glassy silicon-arsenic-tellurium-selenium (9 at.% Si, 33 at.% As, 52 at.% Te and 6 at.% Se) | ML-r2SCAN+D3 (remark: a learned potential made the glass) | formation energy 0.07 eV/atom
GaAl2N3 (Cc), Mg on Ga's site | ML-r2SCAN with HSE06 band edges (remark: further charges may be stable) | (0/-) charge transition level above the VBM 0.95 eV